# Predictions of a model fitted to DFT

Q: What does ML-r2SCAN meta-GGA give for Sr₂ZrTe₄(101) surface (#139) (from the bulk band edges)?
A: The IP is 4.79 eV.

Q: What does ML-HSE06 hybrid DFT give for CaSi(PO₄)₂(111) surface (#12) (from the bulk band edges)?
A: The IP is 8.99 eV.